Properties predicted by machine learning for possibly hypothetical materials (not calculations)

We ran ML-HSE06 on a chlorine atom occupying an oxygen lattice site (ClO) in Mo7CuBa24O48 in P1, No. 1 (remark: further charges may be stable) and found that its donor level (1+/0) above Ev is 1.15 eV.
When F on O's site in CuInW2O8 in C2/c is calculated with ML-r2SCAN with HSE06 band edges (remark: further charges may be stable), the donor level (1+/0) above Ev is 1.10 eV.
We ran ML-DD-RSH-CAM on an arsenic atom occupying a germanium lattice site (AsGe) in ordered Ge0.1875Si0.8125 in P1, No. 1 (remark: further charges may be stable) and found that its donor level (1+/0) above Ev is 1.06 eV.
When O on P's site in GaP in P63mc is calculated with ML-HSE06 (remark: further charges may be stable), the donor level (1+/0) above Ev is 1.19 eV.